intermetallic V$_7$Sn [I4/mmm]; ML-DFT-PBEsol; shear modulus: 55 GPa
Sr4Y2VAg2Rh3 [P63/mmc]; ML-DFT-PBEsol; shear modulus: 19.2 GPa
NbCrB2 [Amm2]; ML-DFT (r2SCAN); shear modulus: 211 GPa
Sr2Zr3O8 [C2/m]; ML-DFT (r2SCAN); shear modulus: 48.4 GPa
intermetallic YIr$_3$Ga$_2$ [P6/mmm]; ML-DFT (r2SCAN); shear modulus: 94 GPa
BiSbSe4 [P1]; ML-r2SCAN+rVV10; shear modulus: 12.1 GPa
intermetallic Al$_{10}$Au [C2/m]; ML-DFT (r2SCAN); shear modulus: 37.7 GPa
Ni$_7$Zr$_5$Ca$_7$Ge$_7$As$_7$N$_6$ [I4mm]; ML-DFT (r2SCAN); shear modulus: 64 GPa